ML-r2SCAN predicts that the interface between LuPb and hafnium oxide, with 2 interfacial O atoms per nm² (remark: a learned potential made the glass) has a unrelaxed work of separation of 3.37 J/m².

ML-r2SCAN predicts that the interface between Ta3Ti and zirconia, with 7 interfacial O atoms per nm² (remark: a learned potential made the glass) has a unrelaxed work of separation of 3.11 J/m².